the CaZn3Se4(230) surface [Pmn2_1] was studied in an ML model of the study of adsorption in HSE06+D4 (starting from r²SCAN+rVV10's structures), where its S adsorption energy (HSE06+D4) equals 0.39 eV.

Within an ML model of the study of adsorption in HSE06+D4 (starting from r²SCAN's structures), the AlMnO3(100) surface [Pnma] is found to have a Cl adsorption energy (HSE06+D4) of -0.31 eV.

Within ML-RPBE, the NiRh2Sn6(112) surface [P4bm] is found to have a ΔE_C (RPBE) of 3.65 eV.

the KZnSb(10-12) surface [P6_3/mmc] was studied in ML-RPBE, where its ΔE_N (RPBE) equals 1.65 eV.

Within an ML model of the study of adsorption in HSE06+D4 (starting from r²SCAN+rVV10's structures), the CoNi5(001) surface [P4/mmm] is found to have a H adsorption energy (HSE06+D4) of -0.67 eV.

Within an ML model of the study of adsorption in HSE06 (starting from r²SCAN's structures), the Ni9ZnSb2(201) surface [P4/mmm] is found to have a COOH adsorption energy (HSE06) of -1.35 eV.

the AgInZrTe4(0001) surface [P3] was studied in an ML model of the study of adsorption in HSE06 (starting from r²SCAN+rVV10's structures), where its ΔE_O* (HSE06) equals 1.68 eV.

the VCo2Zn(110) surface [Fm-3m] was studied in ML-RPBE, where its ΔE_H (RPBE) equals -0.68 eV.

Within ML-RPBE, the YTh2GaNb4(101) surface [Fdd2] is found to have a ΔE_N (RPBE) of -2.48 eV.

Within ML-r2SCAN, the Al5As3Te3(110) surface [Pmm2] is found to have a ΔE_ads(CO) at the r²SCAN level of -0.73 eV.

Within ML-RPBE, the (001) surface of RhPt7Sn8Te8 [P1] is found to have a ΔE_O (RPBE) of 1.07 eV.

Within an ML model of the study of adsorption in HSE06+D4 (starting from r²SCAN's structures), the (021) surface of Fe4Pt5Au [Cmmm] is found to have a N adsorption energy (HSE06+D4) of 0.27 eV.